Calculated results with some random noise added

Compound; Space group; System; Functional; Remark; Result
monoclinic HfO2; P2_1/c, No. 14; C-F pair (C_O–F_O); approximate HSE06; -; pair binding energy (neutral defects, energy cost of separating the pair) 2.59 eV
alpha-Al2O3; R-3c; Mg on Al's site next to Zn on Al's site; approximate HSE06; -; pair binding energy ((Mg_Al–Zn_Al) (q = -2) from Mg_Al (q = -1) + Zn_Al (q = -1), energy cost of separating the pair) -0.38 eV
3C-SiC; -; N-vacancy pair (N_C–v_C); approximate HSE06; -; pair binding energy ((N_C–v_C) (q = +2) from N_C (q = +1) + v_C (q = +1), energy cost of separating the pair) -0.33 eV
InGaZnO4; P2/m, No. 10; N-vacancy pair (N_O–v_In), ordered alloy structure; approximate HSE06; the host may rearrange around v_In(0); pair binding energy (neutral defects, energy cost of separating the pair) 2.85 eV
wurtzite GaN; P63mc; Li on Ga's site next to S on N's site; approximate HSE06; -; pair binding energy (E_F = E_v + E_g/2, energy cost of separating the pair) 1.78 eV
zircon-type ZrSiO4; -; vacancy-vacancy pair (v_O–v_Si); approximate HSE06; "v_O–v_Si can rearrange into a lower defect; v_Si can rearrange into a lower defect"; pair binding energy ((v_O–v_Si) (q = -3) from v_O (q = +1) + v_Si (q = -4), energy cost of separating the pair) 4.17 eV
beta-Ga2O3; -; Mg-S pair (Mg_Ga–S_O); approximate HSE06; -; pair binding energy ((Mg_Ga–S_O) (q = -1) from Mg_Ga (q = -1) + S_O (q = 0), energy cost of separating the pair) 0.15 eV
ordered Hf0.5Zr0.5O2; Pc, No. 7; Ti-Y pair (Ti_Hf–Y_Zr), ordered alloy structure; approximate HSE06; -; pair binding energy ((Ti_Hf–Y_Zr) (q = -3) from Ti_Hf (q = -2) + Y_Zr (q = -1), energy cost of separating the pair) -0.41 eV
Ge; -; Ga-N pair (Ga_Ge–N_Ge); approximate HSE06; -; pair binding energy ((Ga_Ge–N_Ge) (q = 0) from Ga_Ge (q = -1) + N_Ge (q = +1), energy cost of separating the pair) 0.68 eV
zinc-blende InP; F-43m; Be on In's site next to Zn on In's site; approximate HSE06; the host may rearrange around Be_In–Zn_In(0); pair binding energy (neutral defects, energy cost of separating the pair) 0.1 eV
zincblende ZnS; F-43m, No. 216; Na-H pair (Na_Zn–H_i); approximate HSE06; -; pair binding energy (n-type limit, E_F = E_c, energy cost of separating the pair) -0.31 eV
diamond (C); -; N-vacancy pair (N_C–v_C); approximate HSE06; -; pair binding energy (neutral defects, energy cost of separating the pair) 4.9 eV
hexagonal BN; -; C-Si pair (C_N–Si_B); approximate HSE06; -; pair binding energy ((C_N–Si_B) (q = +1) from C_N (q = 0) + Si_B (q = +1), energy cost of separating the pair) 0.4 eV
alpha-quartz SiO2; P3_221, No. 154; F-Hf pair (F_O–Hf_Si); approximate HSE06; -; pair binding energy (n-type limit, E_F = E_c, energy cost of separating the pair) 1.36 eV
hexagonal La2O3; -; Al-Zr pair (Al_La–Zr_La); approximate HSE06; -; pair binding energy ((Al_La–Zr_La) (q = +1) from Al_La (q = 0) + Zr_La (q = +1), energy cost of separating the pair) 0.4 eV
zinc-blende GaAs; F-43m; O on As's site next to Si on Ga's site; approximate HSE06; -; pair binding energy (neutral defects, energy cost of separating the pair) 0.94 eV
beta-Si3N4; P63/m; Hf on Si's site next to P on Si's site; approximate HSE06; -; pair binding energy ((Hf_Si–P_Si) (q = +1) from Hf_Si (q = 0) + P_Si (q = +1), energy cost of separating the pair) 0.59 eV
2H-WSe2; P6_3/mmc, No. 194; Ta-H pair (Ta_W–H_i); approximate HSE06; -; pair binding energy (E_F = E_v + E_g/2, energy cost of separating the pair) 0.7 eV
cubic Y2O3; -; vacancy-vacancy pair (v_O–v_O); approximate HSE06; -; pair binding energy (neutral defects, energy cost of separating the pair) -0.18 eV
HfSiO4; I41/amd; N on O's site next to Y on Hf's site; approximate HSE06; the host may rearrange around N_O–Y_Hf(+1); pair binding energy ((N_O–Y_Hf) (q = +1) from N_O (q = +2) + Y_Hf (q = -1), energy cost of separating the pair) 1.16 eV
wurtzite ZnO; P63mc; Mg on Zn's site next to Sn on Zn's site; approximate HSE06; -; pair binding energy (p-type limit, E_F = E_v, energy cost of separating the pair) -0.25 eV
rhombohedral LaAlO3; -; Sr-Sr pair (Sr_La–Sr_La); approximate HSE06; -; pair binding energy (neutral defects, energy cost of separating the pair) 0.84 eV
molybdenite (MoS2); P6_3/mmc, No. 194; vacancy-vacancy pair (v_Mo–v_Mo); approximate HSE06; v_Mo–v_Mo can rearrange into a lower defect; pair binding energy ((v_Mo–v_Mo) (q = -2) from v_Mo (q = -1) + v_Mo (q = -1), energy cost of separating the pair) 2.43 eV
Si; -; Au-H pair (Au_Si–H_i); approximate HSE06; -; pair binding energy (p-type limit, E_F = E_v, energy cost of separating the pair) 0.56 eV
cubic In2O3; -; F-vacancy pair (F_O–v_In); approximate HSE06; -; pair binding energy (n-type limit, E_F = E_c, energy cost of separating the pair) 1.58 eV
rutile SnO2; -; Nb-vacancy pair (Nb_Sn–v_Sn); approximate HSE06; "the host may rearrange around Nb_Sn–v_Sn(0); Nb_Sn–v_Sn can rearrange into a lower defect; the host may rearrange around v_Sn(-1); v_Sn can rearrange into a lower defect"; pair binding energy ((Nb_Sn–v_Sn) (q = 0) from Nb_Sn (q = +1) + v_Sn (q = -1), energy cost of separating the pair) 2.16 eV
monoclinic ZrO2; -; N-Si pair (N_O–Si_Zr); approximate HSE06; "N_O–Si_Zr(+5) can rearrange into a lower defect; N_O–Si_Zr(+5) may not be converged"; pair binding energy ((N_O–Si_Zr) (q = +5) from N_O (q = +5) + Si_Zr (q = 0), energy cost of separating the pair) 2.16 eV
AlN; -; Be-Zr pair (Be_Al–Zr_Al); approximate HSE06; -; pair binding energy ((Be_Al–Zr_Al) (q = 0) from Be_Al (q = -1) + Zr_Al (q = +1), energy cost of separating the pair) 0.85 eV